Approximate values: calculated results with some random noise added.

As for the Cl_O-Cl_O associate in zincite (zinc oxide), the association energy (isolated defects minus complex) for neutral pair from neutral constituents with approximate HSE06 comes out at -0.41 eV.
The approximate HSE06 functional places the association energy (isolated defects minus complex) for neutral pair from neutral constituents for the Y_Hf-N_O associate in HZO (Pc, an ordered alloy) at about 1.4 eV.
For B on Si's site next to B on Si's site in beta-Si3N4 (P63/m) (remark: the host may rearrange around B_Si–B_Si(0)), the association energy (isolated defects minus complex) for neutral pair from neutral constituents at the approximate HSE06 level of theory is 0.39 eV.
We report the approximate HSE06 association energy (isolated defects minus complex) for neutral pair from neutral constituents for the Zr_Hf-Sr_Hf associate in ferroelectric orthorhombic hafnia as about 0.03 eV.
Density functional theory with approximate HSE06 puts the association energy (isolated defects minus complex) for neutral pair from neutral constituents for Hf on In's site next to Sn on In's site in bixbyite In2O3 (Ia-3) at -0.4 eV.
The association energy (isolated defects minus complex) for neutral pair from neutral constituents obtained with approximate HSE06 for the Hf_Ga-Be_Ga associate in beta-gallium(III) oxide (C2/m) is 3.51 eV.
When Al on Hf's site next to interstitial Cu in monoclinic HfO2 (P21/c) is treated with approximate HSE06, the association energy (isolated defects minus complex) for neutral pair from neutral constituents is about 5.4 eV.
Checked the approximate HSE06 association energy (isolated defects minus complex) for neutral pair from neutral constituents for the Zn_Si-Al_Si associate in c-silicon and got about 0.64 eV.
Modelling the F_i-As_Ge associate in diamond-cubic germanium (Fd-3m) with approximate HSE06, one finds that the association energy (isolated defects minus complex) for neutral pair from neutral constituents is 1.72 eV.
Based on approximate HSE06, the association energy (isolated defects minus complex) for neutral pair from neutral constituents for the Zr_Hf-Sn_Hf associate in baddeleyite-type hafnia is estimated at 0.4 eV.
The association energy (isolated defects minus complex) for neutral pair from neutral constituents for the O_N-O_N associate in beta-silicon nitride (P63/m) (remark: the host may rearrange around O_N(0)), according to approximate HSE06, is about 1.4 eV.
With approximate HSE06, the association energy (isolated defects minus complex) for neutral pair from neutral constituents for the V_Mg-Ti_Mg associate in rocksalt magnesium oxide is about 8.1 eV.
The association energy (isolated defects minus complex) for neutral pair from neutral constituents obtained with approximate HSE06 for the V_Sn-Na_Sn associate in tetragonal tin monoxide is about 0.0 eV.
